Estimated by a model fitted to DFT

We ran ML-HSE06 on a Lu–W defect pair (Lu<sub>Hf</sub>–W<sub>Hf</sub>) in ferroelectric orthorhombic hafnia and found that its association energy for Fermi level at the host's own trapped hole's level (isolated defects minus complex) is 0.06 eV.